Approximate values from a learned model for real and hypothetical materials (not first-principles results)

ML-DFT-r2SCAN run on hexagonal Ag2WB6 (No. 191) finished: speed of sound (longitudinal) = 6.5 km s⁻¹
ML-r2SCAN with spin–orbit coupling run on Rb2Na2CeO4 (C2/m) finished: linear spin-splitting coefficient for holes = 0.000 eV Å
ML-DFT-r2SCAN run on Mg15In6Ni2Sn3Au9 (Cmmm) finished: average interband ε₂ between 800 and 2500 nm = 49
ML-DFT-r2SCAN run on rhombohedral Ba4Ag2Ga (No. 166) finished: imaginary dielectric function ε_2(633 nm) = 7
ML-DFT-HSE06 run on orthorhombic Zn2ScTi2TaO10 (No. 59) finished: predicted SOC-corrected minimum direct gap = 4.4 eV
ML-r2SCAN+rVV10 with HSE06 band edges run on P-4m2 AlGaAs2 (100) [zincblende (110)] grown on F-43m BeSe (110) finished: band offset CBM(AlGaAs2) − CBM(BeSe) = -0.5 eV
ML-r2SCAN+rVV10 run on monoclinic C14H10N6O4Zn (No. 9) finished: predicted E_gap with SO coupling = 3.4 eV
ML-r2SCAN with spin–orbit coupling run on orthorhombic SrLaPO (No. 26) finished: conduction-band spin-splitting coefficient α = 0.106 eV Å
ML-r2SCAN+rVV10 run on trigonal KNbSe (No. 157) finished: average volume per atom = 29 Å³ per atom
ML-DFT-r2SCAN run on tetragonal Ba2Ag4Zn3Hf (No. 115) finished: E-modulus = 37 GPa
ML-DFT-HSE06 run on rhombohedral Ni3WO6 (No. 148) finished: RI = 2.2
ML-DFT-HSE06 run on triclinic K2In2Al2P4O16(OH)2 (No. 2) finished: high-frequency polarizability α_∞ = 15 Å³ per formula unit
ML-r2SCAN+U run on CuPtO2 (Pmmm) finished: R at λ = 550 nm = 32 %
ML-DFT-r2SCAN run on Nb4FeGaN2 (Cm) finished: plasmonic quality factor −ε_1/ε_2 at 633 nm = 0.0
ML-DFT-r2SCAN run on tetragonal Ca4CN3 (No. 139) finished: ε_2^inter(3 eV) = 2.1
ML-r2SCAN+rVV10 run on amorphous C0.59H0.41 (ρ = 1.947 g/cm³) (remark: a learned potential made the glass; the potential biases the coordination) finished: mean coordination number = 3